Cu3VS4 in Imm2, neutral S vacancy, S-rich | ML-r2SCAN | unrelaxed formation energy 3.79 eV
FeGaGe<sub>2</sub> (iron gallium germanide) in R-3m, No. 166, neutral Ga monovacancy, Ga-rich limit | ML-r2SCAN | unrelaxed formation energy 1.19 eV
Zn<sub>2</sub>GaC (zinc gallium carbide) in P6<sub>3</sub>/mmc, No. 194, neutral Ga monovacancy, Ga-rich limit | ML-r2SCAN | unrelaxed formation energy 1.42 eV
Hf<sub>3</sub>La<sub>3</sub>N (hafnium lanthanum nitride) in Fd-3m, No. 227, neutral La monovacancy, La-rich limit | ML-r2SCAN | unrelaxed formation energy 2.20 eV